Machine-learning estimates for materials that may not exist (not calculations).

ML-r²SCAN run on Ag4La3Sr (P4/mmm) finished: sunlight absorbed by an opaque piece = 41.3 %
ML-r²SCAN run on BaMgSn5Cu2 (P4/mmm) finished: sunlight absorbed by an opaque piece = 27.0 %
ML-r²SCAN run on Au5PtBaSb2 (P4/mmm) finished: sunlight absorbed by an opaque piece = 45.1 %
ML-r²SCAN run on Ga16CuSc2 (R3m) finished: sunlight absorbed by an opaque piece = 23.8 %
ML-r²SCAN run on Ga2Mg3Ca2 (C2/m) finished: sunlight absorbed by an opaque piece = 31.4 %
ML-r²SCAN run on Cu3NiSe4 (I-42m) finished: sunlight absorbed by an opaque piece = 32.1 %
ML-r²SCAN run on Co5Cu (I4/mcm) finished: sunlight absorbed by an opaque piece = 28.1 %
ML-r²SCAN+rVV10 run on Zn3SrSb3 (P63/m) finished: sunlight absorbed by an opaque piece = 62.7 %
ML-r²SCAN run on Ga12TaAu3 (P4/mmm) finished: sunlight absorbed by an opaque piece = 25.3 %
ML-r²SCAN+rVV10 run on Bi3Nb7LaS2 (Cmcm) finished: sunlight absorbed by an opaque piece = 45.3 %
ML-r²SCAN run on TaPd6Zn (P4/mmm) finished: sunlight absorbed by an opaque piece = 40.3 %
ML-r²SCAN run on Mn5Mg6 (Cmmm) finished: sunlight absorbed by an opaque piece = 33.2 %
ML-r²SCAN run on BiGa3Ir4Ca2 (P-4m2) finished: sunlight absorbed by an opaque piece = 40.4 %
ML-r²SCAN run on Zn3Mg4As (P4/mmm) finished: sunlight absorbed by an opaque piece = 21.9 %
ML-r²SCAN run on Mo4VGeB2 (I4/mcm) finished: sunlight absorbed by an opaque piece = 38.3 %
ML-r²SCAN run on Ir2RhW2B5 (Imm2) finished: sunlight absorbed by an opaque piece = 42.3 %
ML-r²SCAN run on GaPd3Ge (Pmmn) finished: sunlight absorbed by an opaque piece = 39.7 %
ML-r²SCAN run on NiZn2Nb8NdBC7 (P1) finished: sunlight absorbed by an opaque piece = 45.2 %
ML-r²SCAN run on In3PtMg2 (P63/mmc) finished: sunlight absorbed by an opaque piece = 30.1 %
ML-r²SCAN run on CoCuSe4 (P2/m) finished: sunlight absorbed by an opaque piece = 49.9 %
ML-r²SCAN run on RuMg3La (Pnma) finished: sunlight absorbed by an opaque piece = 40.6 %
ML-r²SCAN run on Al3ZnCa (I4mm) finished: sunlight absorbed by an opaque piece = 39.7 %
ML-r²SCAN run on Cs10Ni2Pt5Au3 (R3m) finished: sunlight absorbed by an opaque piece = 67.5 %
ML-r²SCAN run on AuAg2Cu4Ba (R-3m) finished: sunlight absorbed by an opaque piece = 31.7 %